At the ML-r2SCAN meta-GGA level, Ga2Al3Sb5 (space group Imm2, #44) shows a high-frequency dielectric constant ε_∞ (r2SCAN) of 11.9.

According to ML-r2SCAN and HSE06, HfCuO3 (space group Pnma) has a high-frequency relative permittivity of 4.85.